Surrogate-model predictions

We ran ML-estimated r2SCAN on vacancy-mediated Ca diffusion in Cu (space group Fm-3m) (fcc, on Cu's site, paired with a vacancy of Cu) and found that its energy barrier for diffusion (excluding formation) is 1 eV.
We ran estimated HSE06 on Mg on the Ga sublattice paired with an empty N lattice site at nearest-neighbour distance in wurtzite GaN and found that its charge-conserving binding energy for Mg_Ga(-1) + v_N(+1) → Mg_Ga–v_N(0) is 0.95 eV.
We ran ML-predicted HSE06 on the Ba_Si-Mg_Si complex in α-quartz SiO2 (space group P3221) and found that its binding energy for E_F pinned at mid-gap is 0.58 eV.
When C_int^+2 in HfO2 (space group P21/c) (monoclinic) is calculated with estimated r2SCAN, the hopping barrier for long-range diffusion is 1.46 eV.
When Ge on Zr's site next to In on Zr's site in m-ZrO2 is calculated with ML-predicted HSE06, the stabilization energy of the pair in Ge_Zr(0) + In_Zr(0) → Ge_Zr–In_Zr(0) is 0.47 eV.
We ran ML-predicted HSE06 on a nearest-neighbor pair of a N atom at an interstitial site and B substituting for C in 4H-SiC and found that its pair binding energy at total charge +1 is 2.57 eV.
We ran ML-r2SCAN on Re migration by the vacancy mechanism in Al2O3 (space group R-3c) (corundum, on Al's site, paired with a vacancy of Al, charge -4) and found that its migration enthalpy is 2.65 eV.
We ran ML-estimated HSE06 on a pair made of Li substituting for W and a vanadium interstitial in 2H-tungsten disulfide (space group P6_3/mmc, hexagonal) and found that its pair binding energy (EF at midgap, energy released on pairing) is 3.09 eV.
We ran surrogate HSE06 on substitutional aluminum on the silicon sublattice next to substitutional chlorine on the oxygen sublattice in Si2N2O (space group Cmc21) (remark: shallow levels aren't counted) and found that its transition level above valence band (0/-2) is 5.35 eV.
We ran ML-predicted HSE06 on the Ga_Al-Sb_Al complex in wurtzite AlN (space group P63mc) (remark: shallow levels aren't counted) and found that its 0/-2 thermodynamic level (from VBM) is 5.38 eV.
When the Re_Ga substitutional defect with the Cd-on-In substitution as its nearest neighbour in crystalline InGaZnO4, with Ga and Zn ordered in rows is calculated with ML-HSE06, the binding energy of the pair in charge state +3 is 1.19 eV.
We ran ML-r2SCAN on I substituting Si and migrating via a Si vacancy, q = +2 in Si (space group Fd-3m) (diamond-cubic) and found that its migration barrier is 2.06 eV.
We ran ML-HSE06 on a Cl atom at an interstitial site paired with a Fe atom at an interstitial site in diamond (remark: shallow levels aren't counted) and found that its ε(+2/+1) − E_V is 1.11 eV.
When P on Ga's site next to interstitial O in beta-Ga2O3 (space group C2/m) is calculated with surrogate HSE06 (remark: shallow levels aren't counted), the transition level above valence band (+2/0) is 2.24 eV.
When a complex of P replacing an O atom and Sc substituting for La in rhombohedral LaAlO3 is calculated with ML-predicted HSE06, the complex binding energy for total charge +1 is 0.7 eV.
When interstitial fluorine beside antimony replacing a magnesium atom in MgO (space group Fm-3m) is calculated with surrogate HSE06, the defect-pair binding energy for Sb_Mg(+2) + F_i(-1) → Sb_Mg–F_i(+1) is 1.24 eV.
When a nearest-neighbor pair of O replacing a Hf atom and B at a Hf site in HfZrO4 (space group Pc) (an ordered alloy) is calculated with ML-estimated HSE06 (remark: shallow levels aren't counted), the -1/-2 level, VBM-referenced is 3.31 eV.
When Sn on Ge's site next to Te on Ge's site in diamond-cubic Ge is calculated with ML-estimated HSE06, the binding energy (Fermi level at the valence band's top) is 0.06 eV.
We ran ML-predicted r2SCAN on the +2 state of Se(As) diffusing via V(As) in zinc-blende AlAs and found that its migration enthalpy is 2.94 eV.
When interstitial Cu directly beside Si at a site normally held by Ge in quartz-type GeO2 is calculated with ML-HSE06 (remark: shallow levels aren't counted), the transition level above valence band (+1/-1) is 4.49 eV.
We ran ML-estimated HSE06 on the first-neighbour pair formed by a single K interstitial and the H interstitial in bixbyite In2O3 (space group Ia-3) and found that its binding energy (positive if they attract) (H_i(+1) + K_i(+1) → H_i–K_i(+2)) is -0.19 eV.
We ran ML-predicted HSE06 on Al on Ga's site next to Sb on Ga's site in zinc-blende GaSb and found that its fixed-charge binding energy (q = +1) is 0.04 eV.
When palladium migration by the interstitial mechanism in BeO (space group P63mc) (wurtzite, charge +2) is calculated with ML-predicted r2SCAN, the rate-limiting migration barrier is 1.34 eV.
When the 1NN complex of the N_O substitutional defect with a single Be atom replacing Sn in rutile SnO2 is calculated with surrogate HSE06 (remark: shallow levels aren't counted), the transition level above valence band (+5/+4) is 0.26 eV.